Approximate values from a learned model for possibly hypothetical materials

ML-r²SCAN predicts that MgTaCr2 intermetallic (Fm-3m, No. 225) has a volume-specific absorption cross-section σ_abs/V of a small sphere in H₂O (400–700 nm) of 10 μm²/μm³. ML-r²SCAN predicts that Mn7Ga8Fe16Au intermetallic (I4/mcm, No. 140) has a volume-specific absorption cross-section σ_abs/V of a small sphere in H₂O (400–700 nm) of 16 μm²/μm³. ML-r²SCAN predicts that Ti3PtB7 (Cmcm) has a volume-specific absorption cross-section σ_abs/V of a small sphere in H₂O (400–700 nm) of 14 μm²/μm³. ML-r²SCAN predicts that YGaAg3Pd intermetallic (Pmm2, No. 25) has a volume-specific absorption cross-section σ_abs/V of a small sphere in H₂O (400–700 nm) of 24 μm²/μm³. ML-r²SCAN gives LaCu2Cr2 intermetallic (Pmmn, No. 59) a volume-specific absorption cross-section σ_abs/V of a small sphere in H₂O (400–700 nm) of 16 μm²/μm³. ML-r²SCAN predicts that CaHg2Al2 intermetallic (P42/mnm, No. 136) has a volume-specific absorption cross-section σ_abs/V of a small sphere in H₂O (400–700 nm) of 12 μm²/μm³. ML-r²SCAN predicts that Bi4InSrTe2 (Amm2, No. 38) has a volume-specific absorption cross-section σ_abs/V of a small sphere in H₂O (400–700 nm) of 13 μm²/μm³. ML-r²SCAN gives MgY3Al2 intermetallic (P63/mmc, No. 194) a volume-specific absorption cross-section σ_abs/V of a small sphere in H₂O (400–700 nm) of 16 μm²/μm³. ML-r²SCAN predicts that sodium yttrium copper arsenide (NaYCuAs2) (P63mc, No. 186) has a volume-specific absorption cross-section σ_abs/V of a small sphere in H₂O (400–700 nm) of 12 μm²/μm³. ML-r²SCAN predicts that Br2La2PRu2V (P4mm, No. 99) has a volume-specific absorption cross-section σ_abs/V of a small sphere in H₂O (400–700 nm) of 14 μm²/μm³. ML-r2SCAN+rVV10 gives niobium aluminum carbide (NbAl2C3) (R3m, No. 160) a volume-specific absorption cross-section σ_abs/V of a small sphere in H₂O (400–700 nm) of 15 μm²/μm³. ML-r²SCAN gives Cr4Co3Ru intermetallic (I4/mmm, No. 139) a volume-specific absorption cross-section σ_abs/V of a small sphere in H₂O (400–700 nm) of 8.4 μm²/μm³. ML-r²SCAN gives Co4PdGa2Al3 intermetallic (P4/mmm, No. 123) a volume-specific absorption cross-section σ_abs/V of a small sphere in H₂O (400–700 nm) of 19 μm²/μm³. ML-r²SCAN gives SrCaGa2Sn2Rh6 (P-6m2) a volume-specific absorption cross-section σ_abs/V of a small sphere in H₂O (400–700 nm) of 21 μm²/μm³. ML-r²SCAN gives Ba5Pt5Zn2 intermetallic (I-42d, No. 122) a volume-specific absorption cross-section σ_abs/V of a small sphere in H₂O (400–700 nm) of 17 μm²/μm³. ML-r²SCAN predicts that Sr2Pt3ZnAl4 intermetallic (P-4m2, No. 115) has a volume-specific absorption cross-section σ_abs/V of a small sphere in H₂O (400–700 nm) of 27 μm²/μm³. ML-r²SCAN gives Lu10Sb3Si3 (P-62m, No. 189) a volume-specific absorption cross-section σ_abs/V of a small sphere in H₂O (400–700 nm) of 14 μm²/μm³. ML-r²SCAN gives NiAg2Bi2Pt3 intermetallic (Fm-3m, No. 225) a volume-specific absorption cross-section σ_abs/V of a small sphere in H₂O (400–700 nm) of 15 μm²/μm³. ML-r²SCAN predicts that Sc2Cu17 intermetallic (P63/mmc, No. 194) has a volume-specific absorption cross-section σ_abs/V of a small sphere in H₂O (400–700 nm) of 20 μm²/μm³. ML-r²SCAN predicts that Hf5Fe6Al (Immm) has a volume-specific absorption cross-section σ_abs/V of a small sphere in H₂O (400–700 nm) of 8.5 μm²/μm³. ML-r²SCAN predicts that PMg6Al (Amm2) has a volume-specific absorption cross-section σ_abs/V of a small sphere in H₂O (400–700 nm) of 9 μm²/μm³. ML-r²SCAN predicts that lanthanum nickel rhodium germanide (La2NiRh3Ge4) (P-4m2, No. 115) has a volume-specific absorption cross-section σ_abs/V of a small sphere in H₂O (400–700 nm) of 21 μm²/μm³. ML-r²SCAN gives tungsten osmium nitride (W2OsN2) (C2, No. 5) a volume-specific absorption cross-section σ_abs/V of a small sphere in H₂O (400–700 nm) of 8.6 μm²/μm³. ML-r²SCAN predicts that Ti2Ir3Al9 intermetallic (Cmcm, No. 63) has a volume-specific absorption cross-section σ_abs/V of a small sphere in H₂O (400–700 nm) of 12 μm²/μm³.